Si4B4O7N4H2 (Pm) | ML-HSE06 | estimated energy band gap 5.99 eV
MgS2 (P-1) | ML-HSEsol | estimated energy band gap 2.92 eV
Br2CaClK (Cmcm) | ML-HSE06 | estimated energy band gap 5.75 eV
SrTe8Zn7 (F-43m) | ML-HSE06 | estimated energy band gap 1.84 eV
Cu3LiSc4Se8 (P-4) | ML-HSE06 | estimated energy band gap 1.78 eV
At6GdLi3 (C2/m) | ML-HSE06 | estimated energy band gap 3.32 eV
C10H14MnO9 (P-1) | ML-HSE06 | estimated energy band gap 3.55 eV
C10H13N5O4 (P2/c) | ML-HSE06 | estimated energy band gap 3.71 eV
RaCO3 (Pnma) | ML-G0W0 with spin-orbit coupling | estimated energy band gap 7.42 eV
NH4ZrF5·H2O (P21/c) | ML-HSE06 | estimated energy band gap 8.02 eV
O7SeSiSr2 (P21) | ML-HSE06 | estimated energy band gap 5.06 eV
RbAg2IBr2 (P21/m) | ML-HSE06 | estimated energy band gap 3.09 eV
Cu2In2Nb2Ni6O15 (Pbcm) | ML-HSE06 | estimated energy band gap 2.30 eV
CaHfN2O8 (I-4m2) | ML-DD-r2SCANH with spin-orbit coupling | estimated energy band gap 7.37 eV
GeIrO6Sr (Pa-3) | ML-HSE06 | estimated energy band gap 1.73 eV
CdBeTe2 (I-42d) | ML-HSE06 | estimated energy band gap 2.69 eV